Estimates, from a fitted model

# ML-estimated bandgap [eV]; ML-estimated bulk modulus [GPa]; ML-estimated thermal conductivity [W/(cm K)]; ML-estimated enthalpy of formation [eV/at.]
SrCaSeF is 2.7 55 0.10 -2.8
GaV4O8 is 0.56 210 0.040 -2.5
Li2EuGeSe3S is 2.3 39 0.014 -1.3
Fe0.98Cr0.02MnCO2Cl3 is 3.5 23 0.019 -1.3
KGaS1.51Se0.49 is 3.2 29 0.017 -1.2
Al0.29In0.71CuTe2 (#122) is 1.2 46 0.026 -0.37
Rb2TeBr4.58Cl1.42 is 2.1 15 0.0044 -1.2
CsYSe2 is 3.2 39 0.018 -2.0
Cu3Tm4O9 is 2.1 140 0.034 -2.8
Mg3Bi1.55Sb0.45 is 0.12 40 0.012 -0.37
Ca0.2Zn0.8O is 3.5 120 0.067 -2.1
Cs2Cr0.1Nb0.9AgO4 is 2.9 38 0.0077 -2.0
TaSm3O7 is 4.3 140 0.012 -3.7
Cs5Al3Se7 (#12) is 3.3 16 0.0066 -1.4
YVSb is 0.27 80 0.047 -0.77
KAl2BiO5 is 3.8 63 0.022 -2.6
EuTiHO4 is 3.7 130 0.035 -3.0
HfTi2Se0.48S5.52 is 0.59 45 0.024 -1.5
Cs2AgPSe4 is 2.0 16 0.0041 -0.78
SrLi2SiS4 is 4.3 47 0.023 -1.6
S3Ge is 2.7 14 0.034 -0.35
FeSi3As3 is 0.8 90 0.052 -0.21
Ni6Se5F2 is 0.8 80 0.055 -0.69
Li6PSe5I is 2.7 26 0.011 -1.1